Machine-learning estimates, not calculations

| compound | functional | remark | interfacial work of separation [J m-2] |
|---|---|---|---|
| P4/nmm AgLaOS(102) on Fm-3m NaCl(100) | ML-estimated r2SCAN+rVV10 | - | 0.7 |
| In(110) (I4/mmm)/AgAlTe2(110) (I-42d) interface | ML-estimated r2SCAN+rVV10 | this method failed a lab check: work of separation | 0.5 |
| Cr3C(001) (Pnma)/Cu2MgSiSe4(110) (Pmn21) interface | ML-estimated r2SCAN+rVV10 | this method failed a lab check: work of separation | 2 |
| Ti2InN(0001) (P63/mmc)/MoO2(101) (P42/mnm) interface | ML-estimated r2SCAN+rVV10 | - | 4.2 |
| Nb2Se9(001) (P-1)/CrN(100) (Fm-3m) interface | ML-estimated r2SCAN+rVV10 | - | 0.7 |
| NdHg(111) (Pm-3m)/CrBr3(0001) (R-3) interface | ML-estimated r2SCAN+rVV10 | this method failed a lab check: work of separation | 1 |
| NbRu(101) (P4/mmm)/BaHI(001) (P4/nmm) interface | ML-estimated r2SCAN+rVV10 | this method failed a lab check: work of separation | 0.8 |
| CuAl2(110) (I4/mcm)/Lu(0001) (P63/mmc) interface | ML-estimated r2SCAN+rVV10 | - | 2.9 |
| In(001) (I4/mmm)/CoF2(110) (P42/mnm) interface | ML-estimated r2SCAN+rVV10 | this method failed a lab check: work of separation | 0.6 |
| Pbam Ru5Si3(100) on R-3m HgIn(10-14) | ML-estimated r2SCAN+rVV10 | - | 2.6 |
| ZrH2(101) (I4/mmm)/MnIr(101) (P4/mmm) interface | ML-estimated r2SCAN+rVV10 | - | 2.9 |
| PtSe2(0001) (P-3m1)/SrZnO2(101) (Pnma) interface | ML-estimated r2SCAN+rVV10 | this method failed a lab check: work of separation | 0.5 |